Properties predicted by machine learning for real and hypothetical materials

Q: What does ML-DD-r2SCANH with spin-orbit coupling give for Nb3Bi7O18 (space group #1)?
A: The estimated electronic band gap is 3.55 eV.

Q: What does ML-r2SCAN give for CoCaGe (space group #129)?
A: The electrical resistivity at 300 K is 27.8 uOhm cm.

Q: What does ML-HSE06 give for a substitutional fluorine impurity at the tellurium site in Mg2HgTe2Se (space group #36) (remark: further charges may be stable)?
A: The (+1/0) level relative to the valence band maximum is 1.46 eV.

Task: estimate the ML-r2SCAN result for ZnSc2C6 (space group #65).
Answer: compression modulus 134 GPa